Machine-learning estimates for real and hypothetical materials:

According to ML-r2SCAN meta-GGA, WCuSi2 [P21/m] has a resistivity at 300 K of 27 μΩ cm. At the ML-PBEsol with spin–orbit coupling level, Tb5Ni2Sb [R-3c] shows a resistivity at 300 K of 186 μΩ cm. At the ML-r2SCAN meta-GGA level, Na9HoZr2Pt15Pb [P31m] shows a resistivity at 300 K of 24 μΩ cm. According to ML-DFT (PBEsol), ScRh4B [P6/mmm] has a resistivity at 300 K of 38 μΩ cm. At the ML-r2SCAN meta-GGA level, Si3W4C3Se4O2 [Fmmm] shows a resistivity at 300 K of 31 μΩ cm. According to ML-r2SCAN meta-GGA, YMgCu3Ag2 [Pban] has a resistivity at 300 K of 13 μΩ cm. At the ML-DFT (PBEsol) level, Sc5O5N [C2/m] shows a resistivity at 300 K of 17 μΩ cm. At the ML-DFT (PBEsol) level, EuAu2Si2 [I4/mmm] shows a resistivity at 300 K of 18 μΩ cm. At the ML-DFT (PBEsol) level, Ni4Pd3 [I4/mmm] shows a resistivity at 300 K of 3.0 μΩ cm. At the ML-r2SCAN meta-GGA level, La8Co4Ni5Pd5 [P2/m] shows a resistivity at 300 K of 98 μΩ cm. According to ML-r2SCAN meta-GGA, CuGeAsS [R3m] has a resistivity at 300 K of 60 μΩ cm. At the ML-r2SCAN meta-GGA level, In3Na2Ga2 [Immm] shows a resistivity at 300 K of 28 μΩ cm. At the ML-r2SCAN meta-GGA level, TaBP3 [P1] shows a resistivity at 300 K of 43 μΩ cm. According to ML-r2SCAN meta-GGA, YTc2Pd5 [P222] has a resistivity at 300 K of 54 μΩ cm. At the ML-DFT (PBEsol) level, Mn3Ga [Pm-3m] shows a resistivity at 300 K of 51 μΩ cm. According to ML-PBEsol with spin–orbit coupling, Tl2Cu2GeTe4 [P3m1] has a resistivity at 300 K of 87 μΩ cm. According to ML-r2SCAN meta-GGA, Al4Ge [I4/m] has a resistivity at 300 K of 6 μΩ cm. At the ML-r2SCAN meta-GGA level, VRh3Be16Al4 [P-43m] shows a resistivity at 300 K of 28 μΩ cm. At the ML-r2SCAN meta-GGA level, Ba3Ga2Zn3 [P63/mmc] shows a resistivity at 300 K of 127 μΩ cm. According to ML-r2SCAN meta-GGA, La3Co4Ga2 [C2/m] has a resistivity at 300 K of 137 μΩ cm. At the ML-r2SCAN meta-GGA level, BiSnTe2 [Pm-3m] shows a resistivity at 300 K of 32 μΩ cm. According to ML-DFT (PBEsol), Sr5Ga2 [Ibam] has a resistivity at 300 K of 130 μΩ cm. According to ML-r2SCAN meta-GGA, PtLiBi [F-43m] has a resistivity at 300 K of 19 μΩ cm. According to ML-DFT (PBEsol), HfAlCr12Ge12 [P6/mmm] has a resistivity at 300 K of 90 μΩ cm.